cubic In2Ce2O7 (space group Fd-3m); ML-r²SCAN; r2SCAN gap without SOC: 2.02 eV
monoclinic Si13H11Ru3O3S (space group C2); ML-r²SCAN; r2SCAN gap without SOC: 1.33 eV
Mo2O3(PO4)2 (space group Pnma); ML-r²SCAN; r2SCAN gap without SOC: 2.97 eV
orthorhombic Al2Ba3F12 (space group Pnnm); ML-r²SCAN; r2SCAN gap without SOC: 7.94 eV
tetragonal Sc2YNdO6 (space group P42/nmc); ML-r²SCAN (remark: 4f levels left out); r2SCAN gap without SOC: 4.59 eV
B2Se3 (space group R-3c); ML-r²SCAN; r2SCAN gap without SOC: 1.40 eV
orthorhombic Ti2GaNaO6 (space group Cmcm); ML-r²SCAN; r2SCAN gap without SOC: 3.63 eV
rhombohedral N3H12O7P (space group R3c); ML-r²SCAN; r2SCAN gap without SOC: 5.73 eV
trigonal Sr10S25P6 (space group P3); ML-r²SCAN; r2SCAN gap without SOC: 2.38 eV
orthorhombic CaAgPO4 (space group Fdd2); ML-r²SCAN; r2SCAN gap without SOC: 2.72 eV
triclinic C14H14N2 (space group P-1); ML-r²SCAN; r2SCAN gap without SOC: 3.04 eV
tetragonal HfTiLi2O5 (space group I4/mcm); ML-r²SCAN; r2SCAN gap without SOC: 3.68 eV
rhombohedral As2Te2S (space group R-3m); ML-r²SCAN; r2SCAN gap without SOC: 0.71 eV
triclinic K4SiO4 (space group P-1); ML-r²SCAN; r2SCAN gap without SOC: 3.70 eV
monoclinic Ta3YN6 (space group P21/m); ML-r²SCAN; r2SCAN gap without SOC: 0.76 eV
monoclinic HgRbI3 (space group C2/c); ML-r²SCAN; r2SCAN gap without SOC: 1.81 eV
monoclinic C10H9BrO3 (space group P21); ML-r²SCAN; r2SCAN gap without SOC: 3.20 eV
Hf7TiO16 (space group P-4m2); ML-r²SCAN; r2SCAN gap without SOC: 3.79 eV
monoclinic W2Pb2Al3LuO14 (space group P21/c); ML-r²SCAN; r2SCAN gap without SOC: 3.28 eV
rhombohedral Na8OBr3I3 (space group R-3m); ML-r²SCAN; r2SCAN gap without SOC: 3.31 eV
tetragonal CaCs2P4O12 (space group I-4); ML-r²SCAN; r2SCAN gap without SOC: 6.39 eV
monoclinic SrPO4 (space group P21/c); ML-r²SCAN; r2SCAN gap without SOC: 4.00 eV
SbCu3Se3 (space group R-3); ML-r²SCAN; r2SCAN gap without SOC: 0.66 eV
monoclinic URaON2 (space group P21); ML-r²SCAN; r2SCAN gap without SOC: 1.20 eV